* trigonal CsK2PrSb2O6 [No. 147], at 300 K: ML-r2SCAN median speed (heat carriers) 2.05 km/s
* hexagonal Al2Cr3Ir4 [No. 189]: ML-r2SCAN states at the Fermi level 0.423 per eV per atom
* tetragonal Li2HgSiSe4 [No. 82]: ML-DD-r2SCANH with spin-orbit coupling excess of the least direct gap over the band gap by DD-r2SCANH 0.018 eV
* tetragonal BaLa2Ga2O7 [No. 139]: ML-r2SCAN density 6.93 g/cm³